Surrogate-model predictions for known or invented materials (not simulated directly):

formula	space group	case	theory	remark	ε(0/-) − Ev [eV]
Be2Ge2As3P	C2, no. 5	substitutional O on the As site	ML-HSE06	further charges may be stable	0.6
Cu2GaAlSe2S2	C2	N on Se's site	ML-HSE06	further charges may be stable	0.4
Ag2BeSnSe4	I-4, no. 82	substitutional Co on the Sn site	ML-HSE06	further charges may be stable	0.2
GaAs (gallium arsenide)	F-43m, no. 216	substitutional Fe on the Ga site	ML-HSE06	further charges may be stable	0.5
LiSCN (lithium thiocyanate)	R3m, no. 160	N interstitial	ML-r2SCAN with HSE06 band edges	further charges may be stable	2.1
BaTaF7	Pa-3, no. 205	substitutional W on the Ta site	ML-DD-RSH-CAM	further charges may be stable	8.0
Sr2(C2O4)Cl2·2H2O	C2/m, no. 12	H-site vacancy	ML-r2SCAN with HSE06 band edges	further charges may be stable	2.0
Ag3PO3	I-43m, no. 217	Ag-site vacancy	ML-r2SCAN with HSE06 band edges	further charges may be stable	0.3
InAgSe2	P212121, no. 19	Se interstitial	ML-HSE06	further charges may be stable	1.2
AgMg2GaTe4	I-42m, no. 121	substitutional Si on the Ga site	ML-HSE06	further charges may be stable	1.8
Sr3Al2As4	C2/c	As vacancy	ML-DD-RSH-CAM	further charges may be stable	1.5
BaMg7ZnPb3F24	C2, no. 5	F-site vacancy	ML-DD-RSH-CAM	further charges may be stable	7.4
CoNdSeTe	I212121, no. 24	Nd-site vacancy	ML-r2SCAN with HSE06 band edges	further charges may be stable; 4f levels left out	0.2
Sr2BiO2(AsO4)	Cmc21, no. 36	As-site vacancy	ML-DD-RSH-CAM	further charges may be stable	2.8
Cs2MgSiS4	P21	Sr on Cs's site	ML-HSE06	further charges may be stable	4.1
Sr2CaAs2	Ibam, no. 72	substitutional Li on the Ca site	ML-r2SCAN+rVV10 with HSE06 band edges	further charges may be stable	0.1
Ca3(BO3)P	P63/mmc, no. 194	substitutional K on the Ca site	ML-DD-RSH-CAM	further charges may be stable	0.7
Sr2ZnMoO6	Fm-3m	Zn on Sr's site	ML-HSE06	further charges may be stable	3.4
YSc2In3Se6	C2/m, no. 12	substitutional Mg on the Y site	ML-r2SCAN+rVV10 with HSE06 band edges	further charges may be stable	0.0
Ca4TaN4	P-1, no. 2	H interstitial	ML-HSE06	further charges may be stable	0.8
Sc2Se3	Fddd	S on Se's site	ML-r2SCAN with HSE06 band edges	further charges may be stable	1.9
Ba2As2TeO9	P-1	Te on Ba's site	ML-r2SCAN with HSE06 band edges	further charges may be stable	3.5
SrCa2Zn3Cd3As6	P21	As vacancy	ML-HSE06	further charges may be stable	0.8
SrTiN2	Pna21, no. 33	substitutional Al on the Ti site	ML-HSE06	further charges may be stable	0.5